## Hf5Ga3 on Si(110)
ML-r2SCAN results
interfacial energy: 0.16 J m-2

## Na/H-terminated diamond(001) Schottky contact
ML-r2SCAN results
interfacial energy: 0.50 J m-2

## VZn3/InP(110) Schottky contact
ML-r2SCAN results
interfacial energy: 0.84 J m-2

## Sc5Si3/AlGaN2(0001) Schottky contact
ML-r2SCAN results
interfacial energy: -0.57 J m-2

## VNi2/Si(001) Schottky contact, with interfacial Ba
ML-r2SCAN results
interfacial energy: -0.01 J m-2

## Mo8P5 on Ge(110)
ML-r2SCAN results
interfacial energy: 1.17 J m-2

## NiSi2/4H-SiC(0001) Schottky contact
ML-r2SCAN results
interfacial energy: 1.57 J m-2

## Nb5Si3/BAs(001) Schottky contact
ML-r2SCAN results
interfacial energy: 1.39 J m-2

## VNi2Ga/Si(110) Schottky contact, with interfacial Ti
ML-r2SCAN results
interfacial energy: -0.13 J m-2

## Co2Si/Si(111) Schottky contact, with interfacial B
ML-r2SCAN results
interfacial energy: 0.52 J m-2

## Mo3Si on BAs(110)
ML-r2SCAN results
interfacial energy: 1.78 J m-2

## Er5Ga3/AlAs(001) Schottky contact
ML-r2SCAN results
interfacial energy: -0.84 J m-2

## Er5Si3/Si(110) Schottky contact, with interfacial Mo
ML-r2SCAN results
interfacial energy: 0.55 J m-2

## YRh5/H-terminated diamond(110) Schottky contact
ML-r2SCAN results
interfacial energy: 0.29 J m-2

## V/O-terminated diamond(110) Schottky contact
ML-r2SCAN results
interfacial energy: -4.53 J m-2

## MoIr/In2AsP(110) Schottky contact
ML-r2SCAN results
interfacial energy: 1.07 J m-2

## FeAl on AlGaSb2(001)
ML-r2SCAN results
interfacial energy: 1.06 J m-2

## TaNi2Ga on AlGaN2(000-1)
ML-r2SCAN results
interfacial energy: 1.50 J m-2

## Au2Ga on CdSe(0001)
ML-r2SCAN results
interfacial energy: 0.30 J m-2

## ErAs/Si(111) Schottky contact, with interfacial B
ML-r2SCAN results
interfacial energy: 0.98 J m-2

## YTe/In2AsP(110) Schottky contact
ML-r2SCAN results
interfacial energy: -0.33 J m-2

## Au2Pb/GaAs(001) Schottky contact
ML-r2SCAN results
interfacial energy: 0.50 J m-2

## Lu3Si5/3C-SiC(110) Schottky contact
ML-r2SCAN results
interfacial energy: 1.78 J m-2

## LaB6/Si(111) Schottky contact
ML-r2SCAN results
interfacial energy: 1.51 J m-2

## LaZn5/InGaP2(001) Schottky contact
ML-r2SCAN results
interfacial energy: -0.16 J m-2

## Hf5Sn3 on ZnO(000-1)
ML-r2SCAN results
interfacial energy: -3.24 J m-2

## Ru2Si/InGaAs2(001) Schottky contact
ML-r2SCAN results
interfacial energy: 1.12 J m-2

## TiSi2/CdTe(001) Schottky contact
ML-r2SCAN results
interfacial energy: 1.01 J m-2

## BeAu/AlN(000-1) Schottky contact
ML-r2SCAN results
interfacial energy: 1.12 J m-2

## ScPd2Ga/H-terminated diamond(111) Schottky contact
ML-r2SCAN results
interfacial energy: 0.02 J m-2

## MgY on ZnTe(001)
ML-r2SCAN results
interfacial energy: -1.26 J m-2

## TiGe2/c-BN(110) Schottky contact
ML-r2SCAN results
interfacial energy: 3.01 J m-2